Estimates, from a fitted model

Columns: ML-estimated thermal conductivity k [W/m·K]; ML-estimated heat of formation [eV/atom]; ML-estimated shear modulus [gigapascals]
Ba3CaTe2O9 = 1.83, -2.51, 56
Ba3InSb3 = 0.77, -1.02, 18
Y3Cr5O12 = 6.2, -3.00, 100
Si0.05Ge0.95TeSe (Ima2) = 1.18, -0.22, 11
Ba4GdB3O10 = 1.52, -3.20, 34
Yb3Fe5O12 = 5.2, -2.49, 67
Li2CoLuF8 = 2.04, -3.24, 32
Zn0.5Be0.5Te = 11.4, -0.51, 31
In2PtS4 = 2.83, -0.65, 22
In3Ag3Te2S4 = 0.73, -0.45, 15
HoGaCo2 = 12.5, -0.45, 53
CoGdS = 4.52, -1.29, 53
Mg2Ge0.26Si0.74 (Fm-3m, no. 225) = 3.95, -0.27, 48
PtFeSn = 18.7, -0.31, 36
YBSe3 = 1.98, -1.16, 23
MoS3 = 7.9, -0.64, 23